* monoclinic As3Ca2PSn2 in C2, Sn-on-Ca antisite (Sn_Ca), in the growth limit that most favours this defect: ML-r²SCAN with HSE06 band edges (remark: further charges may be stable) formation energy with the Fermi level at midgap 0.66 eV
* trigonal NdO8Rb3V2 in P-3m1: ML-r2SCAN effective mass of holes 5.6 m_e
* rhombohedral MnS (manganese monosulfide) in R3m, S-on-Mn antisite (S_Mn): ML-HSE06 (remark: further charges may be stable) (+1/0) defect level above the top of the valence band 0.61 eV
* hexagonal AsCa4CuS3 in P63/mmc: ML-r²SCAN and PBEsol+U total (electronic + ionic) dielectric constant 14.4
* monoclinic GeNiO6Sc2 in P21/c: ML-r²SCAN+U shear modulus of elasticity 96 GPa
* rhombohedral BiIKO6Rb in R3, temp. 300 K: ML-r2SCAN isotopically pure lattice thermal conductivity 1.64 W m-1 K-1
* BaSn(PO4)2 in C2/m, N on O's site: ML-HSE06 (remark: further charges may be stable) (+1/0) defect level above the top of the valence band 0.71 eV
* monolayer WSi2N4/TiC (100): ML-r²SCAN+rVV10 with HSE06 band edges (remark: this method failed a lab check) electron Schottky barrier 1.39 eV
* tetragonal As4BeGe2Zn in I-4, Li at the Be position (Li_Be): ML-HSE06 (remark: further charges may be stable) (0/-1) defect level above the top of the valence band 0.03 eV
* tetragonal Cu2CdGeS4 (copper cadmium germanium sulfide) in I-4: ML-r²SCAN+rVV10 bulk modulus B0 81 GPa
* triclinic F6NbSn in P-1, temp. 300 K: ML-r2SCAN isotopically pure lattice thermal conductivity 1.02 W m-1 K-1
* hexagonal Cd3Cr3NaTe6 in P63/m: ML-PBEsol shear modulus of elasticity 13.8 GPa
* NiWO4 (010) (P2/c) contacted by Ta (110) (Im-3m): ML-r²SCAN+rVV10 with HSE06 band edges (remark: this method failed a lab check) electron Schottky barrier 0.52 eV
* (110)-oriented tetragonal AgTe2Y surface in P-421m: ML-r²SCAN+rVV10 E_surf 0.57 J/m²
* In20.5Al10.6Ga5.1Zr3.1O60.6 glass: ML-r²SCAN+rVV10 (remark: a learned potential made the glass) Young's modulus 117 GPa
* Al18.8Si12.4Y6.4O62.5 glass: ML-r2SCAN (remark: a learned potential made the glass) form. energy -3.18 eV/atom
* AsSe glass (atomic ratio As:Se = 52:48): an ML model of a learned potential ρ 4.28 g cm⁻³
* rhombohedral AgLaSe2 in R-3m: ML-r²SCAN+rVV10 effective mass of holes 0.68 m_e
* Sc (0001)–BaO-terminated BaZrO3 (001) interface: ML-r²SCAN+rVV10 with HSE06 band edges electron Schottky barrier 0.35 eV
* monolayer InSe/AuIn2 (111): ML-r²SCAN+rVV10 with HSE06 band edges (remark: this method failed a lab check) electron Schottky barrier 0.20 eV
* Al29.4Sr6Si4.8O59.8 glass: ML-r²SCAN+rVV10 (remark: a learned potential made the glass) ρ 3.21 g cm⁻³
* trigonal BaCdO2 in P3121, neutral vacancy on the Ba sublattice (V_Ba), Ba-rich growth conditions: ML-r2SCAN E_f 8.30 eV
* monoclinic Ca3Ge2P4 in P21/c, O at the P position (O_P), in the growth limit that most favours this defect: ML-r²SCAN with HSE06 band edges (remark: further charges may be stable) formation energy with the Fermi level at midgap 1.69 eV
* NaTaO3/SrZrxTi1−xO3 (x = 0.25) interface on a (001) SrSn0.75Ti0.25O3 substrate: an ML model of a dielectric-dependent hybrid + SOC (remark: this method failed a lab check) conduction band offset of SrZr0.25Ti0.75O3 with respect to NaTaO3 -0.28 eV